Estimates from a network trained on simulations for materials that may not exist:

Within ML-r²SCAN+U, a neutral O vacancy in Li4Ni2Ge3O10 in C2/c (O-rich) is found to have an energy of formation of 4.01 eV. Within ML-r²SCAN+rVV10, rhombohedral Au<sub>2</sub>BiAs in R-3m is found to have a formation enthalpy of 0.08 eV atom⁻¹. Within ML-r2SCAN, AuZn in contact with AlGaN<sub>2</sub>(0001) is found to have an interfacial energy σ of 1.07 J m⁻². Within ML-r²SCAN+D4, monoclinic Ga<sub>2</sub>I<sub>2</sub>Cl in C2/m is found to have a K<sub>0</sub> of 11.9 GPa. orthorhombic Ca<sub>3</sub>La<sub>3</sub>ZnIn<sub>2</sub> in Immm was studied in ML-r2SCAN, where its formation enthalpy equals -0.36 eV atom⁻¹. Within ML-r2SCAN, amorphous Ge13Te52S13Se22 (remark: a learned potential made the glass) is found to have a low-frequency dielectric constant of 19.6. Within an ML model of the study of adsorption in HSE06+D4 (starting from r²SCAN+rVV10's structures), the (110) surface of Mg6Ni in Cmcm is found to have a HSE06+D4 adsorption energy of hydrogen of -0.38 eV. monoclinic AgGeO<sub>2</sub> in P2<sub>1</sub>/c was studied in ML-r2SCAN, where its K<sub>0</sub> equals 54 GPa. Sb on Sn's site in Cu2ZnSnS4 in I-4 was studied in ML-r²SCAN with HSE06 band edges (remark: further charges may be stable), where its (0/-) charge transition level above the VBM equals 1.12 eV. The (10-14) surface of TlBe2(AlO3)F2 in R32 (from the bulk band edges) was studied in ML-HSE06, where its ionization energy equals 7.44 eV. Within ML-HSE06, rhombohedral CuMnO<sub>3</sub> in R-3 is found to have a predicted energy gap of 1.93 eV. triclinic Na<sub>6</sub>Mg<sub>5</sub>Al<sub>6</sub>O<sub>20</sub> in P-1 was studied in ML-r2SCAN, where its K<sub>0</sub> equals 90 GPa. In0.125Al0.875As/AlAs0.25P0.75 on AlAs0.1875P0.8125(001) was studied in ML-HSE06 with spin–orbit coupling (remark: this method failed a lab check), where its conduction band offset (AlAs<sub>0.25</sub>P<sub>0.75</sub> relative to In<sub>0.125</sub>Al<sub>0.875</sub>As) equals -0.13 eV. Within ML-r2SCAN, trigonal Ag<sub>3</sub>Zn<sub>2</sub>Fe<sub>4</sub> in P3m1 is found to have a formation enthalpy of 0.12 eV atom⁻¹. tetragonal NiPt<sub>9</sub>Cu<sub>2</sub> in P4/mmm was studied in ML-r²SCAN+rVV10 (remark: without LO-TO splitting), where its maximum zone-center phonon frequency (no LO-TO splitting) equals 230 cm^-1. Within ML-HSE06 with spin–orbit coupling, Al0.5Ga0.5N/In0.25Al0.75N on AlN(10−10) (remark: this method failed a lab check) is found to have a valence band offset (Al<sub>0.5</sub>Ga<sub>0.5</sub>N relative to In<sub>0.25</sub>Al<sub>0.75</sub>N) of -0.26 eV.